{"compound": "amorphous Si₄₃C₃₁Cu₁₄N₁₂ (density 2.462 g/cm³)", "method": "ML-DFT (r2SCAN)", "remark": "a learned potential made the glass", "DC dielectric constant": 12.2}
{"compound": "TbHg(110) (Pm3̄m)/LaScO₃(100) (Pnma) interface", "method": "ML-r2SCAN+rVV10 with HSE06 band edges", "remark": "this method failed a lab check; 4f levels left out", "Φ_Bn [eV]": 1.48}
{"compound": "Fm-3m Au(111) on Pmn21 AgCd2GaS4(100)", "method": "ML-r2SCAN+rVV10 with HSE06 band edges", "remark": "this method failed a lab check", "Φ_Bn [eV]": 0.91}
{"compound": "MnTa on amorphous SiO2", "method": "ML-DFT (r2SCAN)", "remark": "a learned potential made the glass; this method failed a lab check", "metal gate effective work function [eV]": 4.10}
{"compound": "Au(111) bonded to NaCl(001)", "method": "ML-r2SCAN+rVV10", "remark": "this method failed a lab check", "work of separation (WoS) [J/m^2]": 0.41}
{"compound": "(1 1 0)-oriented InTl₂AlO₆ surface", "space_group": "C2/c, monoclinic", "method": "ML-DFT (PBEsol)", "surface formation energy [J/m^2]": 0.84}
{"compound": "largely disordered Hf3Cr on amorphous ZrO2", "method": "ML-DFT (r2SCAN)", "remark": "a learned potential made the glass", "unrelaxed work of adhesion [J/m^2]": 4.68}
{"compound": "TiSi₃/a-HfSiO₄ interface", "method": "ML-DFT (r2SCAN)", "remark": "a learned potential made the glass", "unrelaxed work of adhesion [J/m^2]": 0.98}